The ML-estimated formation enthalpy of PuRh is roughly -0.70 eV/atom.